| formula | space group | case | method | remark | result |
|---|---|---|---|---|---|
| Sr2Ca5In3Hg5 | R3m | - | ML-HSE06 | - | estimated E_g 0.00 eV |
| HfPSn | P-62m | - | ML-r²SCAN | - | enthalpy of formation -0.66 eV per atom |
| Ra2HCl2F | P4/nmm | - | ML-HSE06 | - | estimated E_g 4.99 eV |
| amorphous Si38Y37B25 oxynitride with 11% N | - | - | ML-r²SCAN with HSE06's shift | a learned potential made the glass; this method failed a lab check | estimated E_Tauc 5.51 eV |
| CsScS2 | R-3m | - | ML-r²SCAN and r²SCAN+rVV10 | - | static dielectric constant 13.4 |
| interface between Pd(001) and B-terminated aluminium diboride-structured NbB2(0001) | - | - | ML-r²SCAN+rVV10 | this method failed a lab check | interface separation energy 4.29 J/m^2 |
| K2PaFeTe6Pb2 | C2/m | (20-1) surface | ML-r²SCAN+rVV10 | - | VBM depth below vacuum 4.09 eV |
| CaF2 | Pnma | interstitial Cl, in the growth that favours it most | ML-r²SCAN with HSE06 band edges | further charges may be stable | E_form (E_F at midgap) 4.05 eV |
| Ba2MgCd4Te4Se3 | P4/nmm | native Te interstitial | ML-HSE06 | further charges may be stable | charge-state transition level (+/0) referenced to the VBM 0.42 eV |
| Cr2TaS6 | C2/m | - | ML-r²SCAN+rVV10 | without LO-TO splitting | highest optical phonon frequency at Γ 386 1/cm |
| Pd3Pb/Si(001) contact, with interfacial Se | - | - | ML-r²SCAN with HSE06 band edges | this method failed a lab check | electron Schottky barrier 0.45 eV |
| interface between Y(0001) and lithium niobate-structured LiNbO3(11−20) | - | - | ML-r²SCAN+rVV10 | this method failed a lab check | interface separation energy 2.92 J/m^2 |
| interface between Cu(111) and rhombohedral trifluoride-structured AlF3(10−10) | - | - | ML-r²SCAN+rVV10 with HSE06 band edges | - | electron Schottky barrier 2.50 eV |
| amorphous Ge-Ta-O-N (cation ratio Ge:Ta = 97:3, N/(N+O) = 0.4) | - | - | ML-HSE06 | a learned potential made the glass | estimated band gap E_g including band-tail states 3.28 eV |
| amorphous germanium titanium oxide (Ti/(Ge+Ti) = 0.18) | - | - | ML-r²SCAN+rVV10 | a learned potential made the glass | formation energy E_f -1.98 eV per atom |
| amorphous Fe–Co–Ti–B (79 at.% Fe, 7 at.% Co, 4 at.% Ti and 10 at.% B) | - | - | ML-r²SCAN | a learned potential made the glass | formation energy E_f 0.06 eV per atom |
| CsKTmO2 | Imma | - | ML-r²SCAN | - | average linear thermal expansion coefficient at room temperature 19.6 10⁻⁶/K |
| CaPd2Sn | R-3 | - | ML-r²SCAN, quasi-harmonic to first order | - | average linear CTE at room temperature (r2SCAN) 16.0 10⁻⁶/K |
| TaPd2Cu | Pmmn | Cu vacancy hopping, path: the easiest | ML-r²SCAN on a learned potential's paths | - | migration energy 1.25 eV |
| Ge15WO9N16 | R3 | - | ML-r²SCAN, quasi-harmonic to first order | - | average linear CTE at room temperature (r2SCAN) 2.2 10⁻⁶/K |
| (110) Ba2PtTe2 surface | Immm | - | ML-r²SCAN+rVV10 | - | VBM depth below vacuum 3.74 eV |
| Hg2Cd6ZnTe3Se6 | Imm2 | - | ML-HSE06 | - | estimated E_g 0.99 eV |
| SrIrYN | P3m1 | - | ML-r²SCAN | - | shear modulus 35.6 GPa |
| Cu2MoO5 | P21/c | - | ML-r²SCAN+U | - | estimated E_g 1.79 eV |
| largely disordered VZr on amorphous HfSiO4 with 7 O/nm² between them | - | - | ML-r²SCAN | a learned potential made the glass; this method failed a lab check | gate electrode EWF 3.84 eV |
| YTe/AlGaSb2(001) contact | - | - | ML-r²SCAN | - | interfacial energy per unit area (γ_int) -0.15 J/m^2 |
| Tl4TeSe3 | C2/c | Te vacancy, at the allowed chemical potentials that minimize its formation energy | ML-r²SCAN with HSE06 band edges | further charges may be stable | E_form (E_F at midgap) 0.67 eV |
| amorphous Ni82Sn14W4 | - | - | ML-r²SCAN | a learned potential made the glass | formation energy E_f 0.05 eV per atom |
| Ge2Mg3Cu2 | I4/mcm | (Mg_Ge + Ge_Mg) defect complex, charge: 0 | ML-r²SCAN | - | site-exchange energy for two neighboring atoms 1.37 eV |
| Ca8PdPt2 | Cm | - | ML-r²SCAN | - | enthalpy of formation -0.55 eV per atom |
| K0.5Ag0.5Nb0.75Sb0.25O3/KTa0.75Nb0.25O3 heterojunction, (001) orientation, at the in-plane lattice constant of K0.5Ag0.5Nb0.75Sb0.25O3 | - | - | an ML model of a dielectric-dependent hybrid + SOC | this method failed a lab check | band offset CBM(second layer) − CBM(first layer) 0.31 eV |
| Lu2Cu3FeO6 | C2/m | - | ML-HSE06 | - | estimated E_g 2.48 eV |